Surrogate-model predictions

formula, theory, remark, result
hexagonal Ba4Ta2O9(0001) on top of orthorhombic Ag2SO4(001), estimated r²SCAN+rVV10, -, ideal work of separation (W_sep) 0.7 J m-2
B-terminated MgB2(0001) with a CuAu(101) overlayer, estimated r²SCAN+rVV10, "this method has passed no lab check, and failed one on pairs that react", separation work 3.2 J m-2
cubic LaRu2(110) on top of TiAl3-type NbGa3(001), estimated r²SCAN+rVV10, -, ideal work of separation (W_sep) 3.4 J m-2
B35 CoSn(0001) on top of cubic YZn(111), estimated r²SCAN+rVV10, -, ideal work of separation (W_sep) 3.5 J m-2
I4/mmm NbGa3(101) on P-6m2 ZrTe(11-20), estimated r²SCAN+rVV10, -, ideal work of separation (W_sep) 2.1 J m-2
cubic ZrRh3(111) on top of CsCl-type HoRh(110), estimated r²SCAN+rVV10, -, ideal work of separation (W_sep) 3.6 J m-2
orthorhombic PtGe2(110) on top of tetragonal CuAl2(110), estimated r²SCAN+rVV10, -, ideal work of separation (W_sep) 1.7 J m-2
tetragonal Ni3P(110) on top of monoclinic TaSb2(20-1), estimated r²SCAN+rVV10, -, ideal work of separation (W_sep) 1.8 J m-2
hexagonal NiSb(10-11) on top of cubic RuSe2(100), estimated r²SCAN+rVV10, this method failed a lab check: work of separation, ideal work of separation (W_sep) 1.6 J m-2
SiO2(101) (I-42d) on top of cuprite Cu2O(110), estimated r²SCAN+rVV10, -, ideal work of separation (W_sep) 1.7 J m-2
orthorhombic SrHfO3(010) on top of tetragonal GeO2(100), estimated r²SCAN+rVV10, -, ideal work of separation (W_sep) 1.3 J m-2
orthorhombic InGaN2(110) [wurtzite (10-10)] on top of wurtzite-stannite Cu2HgSiSe4(110), estimated r²SCAN+rVV10, -, ideal work of separation (W_sep) 0.9 J m-2
P-Ti3AlC(100) on top of bct In(110), estimated r²SCAN+rVV10, -, ideal work of separation (W_sep) 2.1 J m-2
tetragonal Ta2Si(101) on top of rhombohedral Y2C(0001), estimated r²SCAN+rVV10, -, ideal work of separation (W_sep) 2.8 J m-2
ζ-Fe2N-type W2C(010) on top of orthorhombic YAlO3(001), estimated r²SCAN+rVV10, this method failed a lab check: work of separation, ideal work of separation (W_sep) 2.5 J m-2
Pnma GdAlO3(001) on Pnma LaCrO3(001), estimated r²SCAN+rVV10, -, ideal work of separation (W_sep) 3.4 J m-2
hexagonal La(0001) on top of cubic PtAl(100), estimated r²SCAN+rVV10, -, ideal work of separation (W_sep) 2.9 J m-2
I4/mmm MoSi2(001) on P4/mbm Hf3Si2(100), estimated r²SCAN+rVV10, -, ideal work of separation (W_sep) 3.6 J m-2
hexagonal ZnO(10-10) on top of cubic LaN(100), estimated r²SCAN+rVV10, -, ideal work of separation (W_sep) 1.5 J m-2
P213 CoSi(111) on Fd-3m TiW(100) [bcc (100)], estimated r²SCAN+rVV10, -, ideal work of separation (W_sep) 4.8 J m-2
cubic BaZrO3(110) on top of tetragonal PbTiO3(100), estimated r²SCAN+rVV10, -, ideal work of separation (W_sep) 2 J m-2
B2 ThTe(110) on top of tetragonal CuGaS2(101), estimated r²SCAN+rVV10, this method failed a lab check: work of separation, ideal work of separation (W_sep) 1.5 J m-2
tetragonal AgIn5Se8(001) on top of tetragonal Ba2SnO4(001), estimated r²SCAN+rVV10, -, ideal work of separation (W_sep) 0.5 J m-2
cubic CoGa(110) on top of β-ThCl4(100), estimated r²SCAN+rVV10, this method failed a lab check: work of separation, ideal work of separation (W_sep) 0.2 J m-2
ζ-Fe2N-type W2C(010) on top of orthorhombic ScSi(001), estimated r²SCAN+rVV10, -, ideal work of separation (W_sep) 3.4 J m-2
P-62m TaN(10-10) on I4/mcm CuAl2(101), estimated r²SCAN+rVV10, -, ideal work of separation (W_sep) 3.1 J m-2
P-4m2 InGaP2(100) [zincblende (110)] on I-42d CuGaSe2(101), estimated r²SCAN+rVV10, -, ideal work of separation (W_sep) 0.7 J m-2
NiSi(111) with a Ce(111) overlayer, estimated r²SCAN+rVV10, "this method has passed no lab check, and failed one on pairs that react", separation work 3.2 J m-2
cubic Mo3Ge(111) on top of cubic spinel ZnAl2S4(111), estimated r²SCAN+rVV10, this method failed a lab check: work of separation, ideal work of separation (W_sep) 2.6 J m-2
Mo-terminated Mo2B(001) with a Ta(110) overlayer, estimated r²SCAN+rVV10, "this method has passed no lab check, and failed one on pairs that react", separation work 5.6 J m-2
cubic Yb(110) on top of monoclinic InTaO4(110), estimated r²SCAN+rVV10, this method failed a lab check: work of separation, ideal work of separation (W_sep) 3.1 J m-2
rhombohedral PtTe(0001) on top of grossite CaAl4O7(100), estimated r²SCAN+rVV10, this method failed a lab check: work of separation, ideal work of separation (W_sep) 0.4 J m-2